# Estimates from a network trained on simulations for known or invented materials (not first-principles results)

We ran ML-r²SCAN on TlIn5Hf2(BO3)8 (R-3, no. 148) and found that its shear modulus is 54 GPa.
We ran ML-r²SCAN on Co alloyed with In (T = 600 K) and found that its free energy of grain boundary segregation is -0.7 eV.
We ran ML-r²SCAN+rVV10 on B12Cl12N2O3 (P4_2/nmc, no. 137) and found that its formation energy per atom is -1.1 eV per atom.
When a-Bi0.79P0.11Si0.1O1.66 is calculated with ML-r²SCAN+rVV10 (remark: a learned potential made the glass), the Young's modulus E is 46 GPa.